# Properties predicted by machine learning for known or invented materials

Ba3Fe2O6 [I4/mmm, no. 139], for T = 300 K | ML-r2SCAN+U | lattice thermal conductivity κl in the absence of isotopic disorder: 4.6 W m-1 K-1
BaSb2O6 [P-31m, no. 162], for T = 300 K | ML-r2SCAN | lattice thermal conductivity κl in the absence of isotopic disorder: 8.3 W m-1 K-1
Y6Zn2Si4GeN14 [P-1, no. 2], for T = 300 K | ML-r2SCAN | lattice thermal conductivity κl in the absence of isotopic disorder: 2.59 W m-1 K-1
Ba4LaScGa2Se10 [R3, no. 146], temperature: 300 | ML-r2SCAN+rVV10 | lattice contribution to the thermal conductivity at 300 K (directional average, single isotope per element, r2SCAN + BTE): 0.66 W m-1 K-1
Cu2ZnSiTeS3 [Cm, no. 8], for T = 300 K | ML-r2SCAN | lattice thermal conductivity κl in the absence of isotopic disorder: 5.6 W m-1 K-1
BaSr2Li2Si4H14 [Pmc2_1, no. 26], for T = 300 K | ML-r2SCAN+U | lattice thermal conductivity κl in the absence of isotopic disorder: 1.41 W m-1 K-1
Bi24V2O41 [C2, no. 5], temperature: 300 | ML-r2SCAN | lattice contribution to the thermal conductivity at 300 K (directional average, single isotope per element, r2SCAN + BTE): 0.76 W m-1 K-1
Sr2Ac2AlInS8 [Cm], temperature: 300 | ML-r2SCAN | lattice contribution to the thermal conductivity at 300 K (directional average, single isotope per element, r2SCAN + BTE): 0.83 W m-1 K-1
Y12Sc3InS24 [Pn-3m, no. 224], for T = 300 K | ML-r2SCAN | lattice thermal conductivity κl in the absence of isotopic disorder: 2.58 W m-1 K-1
RbCoF3 [R3, no. 146], for T = 300 K | ML-r2SCAN+U | lattice thermal conductivity κl in the absence of isotopic disorder: 2.02 W m-1 K-1
MnNiF4 [P2_1/c, no. 14], for T = 300 K | ML-r2SCAN+U | lattice thermal conductivity κl in the absence of isotopic disorder: 6.5 W m-1 K-1
CrO3 [Pnma, no. 62], temperature: 300 | ML-r2SCAN+rVV10 | lattice contribution to the thermal conductivity at 300 K (directional average, single isotope per element, r2SCAN + BTE): 3.9 W m-1 K-1
Ac6Ag3Te9AsS3 [P3, no. 143], for T = 300 K | ML-r2SCAN+rVV10 | lattice thermal conductivity κl in the absence of isotopic disorder: 0.61 W m-1 K-1
ZnNi2F6 [P-31m, no. 162], for T = 300 K | ML-r2SCAN+U | lattice thermal conductivity κl in the absence of isotopic disorder: 8.6 W m-1 K-1
ordered LiBTe1.5Se0.5 [C2, no. 5] | ML-r2SCAN | lattice contribution to the thermal conductivity at 300 K (directional average, single isotope per element, r2SCAN + BTE): 6.0 W m-1 K-1
Ca2MgBi2 [Cmc2_1, no. 36], temperature: 300 | ML-r2SCAN | lattice contribution to the thermal conductivity at 300 K (directional average, single isotope per element, r2SCAN + BTE): 1.23 W m-1 K-1
BaZn2O3 [Cmmm], at 300 K | ML-r2SCAN | lattice thermal conductivity κl in the absence of isotopic disorder: 4.0 W m-1 K-1
SrB4O6F2 [P-1], at 300 K | ML-r2SCAN | lattice thermal conductivity κl in the absence of isotopic disorder: 1.78 W m-1 K-1
BiScO3 [R3c, no. 161], for T = 300 K | ML-r2SCAN | lattice thermal conductivity κl in the absence of isotopic disorder: 3.4 W m-1 K-1
CsTi2Cl7 [P2/c, no. 13], for T = 300 K | ML-r2SCAN+U+rVV10 | lattice thermal conductivity κl in the absence of isotopic disorder: 0.91 W m-1 K-1
NaAlPo2 [I-42d, no. 122], for T = 300 K | ML-r2SCAN | lattice thermal conductivity κl in the absence of isotopic disorder: 0.59 W m-1 K-1
NaHoP4O12 [P2_1/c, no. 14], temperature: 300 | ML-r2SCAN | lattice contribution to the thermal conductivity at 300 K (directional average, single isotope per element, r2SCAN + BTE): 1.55 W m-1 K-1
BaZnF4 [Cmc2_1, no. 36], for T = 300 K | ML-r2SCAN | lattice thermal conductivity κl in the absence of isotopic disorder: 1.33 W m-1 K-1
Li3NO8 [P2_1/c, no. 14], for T = 300 K | ML-r2SCAN | lattice thermal conductivity κl in the absence of isotopic disorder: 1.34 W m-1 K-1